A fitted model's guesses for possibly hypothetical materials (not simulated directly).

At the ML-r²SCAN+rVV10 level, BaMg2N2 (space group P-3m1) shows a bulk modulus B<sub>0</sub> of 96 GPa.